Estimates from a network trained on simulations for known or invented materials (not first-principles results):

compound & space group & theory & result \\
\hline
P63/mmc PtSb(10-11) on P63mc ZnO(10-10) & - & ML-r²SCAN+rVV10 & dipole potential step across the interface -0.06 eV \\
monoclinic CaNaCoFeO6 & Cm & ML-r²SCAN+U & effective electron mass in the c direction 1.79 mₑ \\
monoclinic Na2FeP2O7 & P21 & ML-r²SCAN+U & density-of-states mass md* for holes 21.7 mₑ \\
Ge3MoO6 & P312 & ML-r²SCAN+U & estimated V(dE_g/dV) 0.91 eV \\
Fe3Si3Rh2 & Cm & ML-r2SCAN & largest site-resolved magnetic moment 2.44 Bohr magnetons \\
orthorhombic Y3TiN4 & Cmmm & ML-r2SCAN & 13 component of the elastic stiffness tensor in Voigt notation 100 GPa \\
tetragonal CaScZn & P4/nmm & ML-r2SCAN & C_abs/V of a small sphere in water (700–1350 nm) 6.70 μm²/μm³ \\
BaGa2B2O7 & Cmcm & ML-r2SCAN & hole effective mass along c 6.5 mₑ \\